Estimated by a model fitted to DFT

Calculations on a Ga atom occupying a Ti site paired with an extra, interstitial Li atom in tetragonal SrTiO3 with ML-estimated HSE06 (remark: shallow levels aren't counted) yield a transition level above valence band (+1/0) of 0.42 eV. Calculations on the nearest-neighbour pair of one F atom in place of a host Si atom and a single Sc atom replacing Si in zinc-blende SiGe (space group F-43m) (an ordered alloy) with ML-predicted HSE06 (remark: shallow levels aren't counted) yield a location of ε(-1/-2) above the valence band edge of 0.95 eV.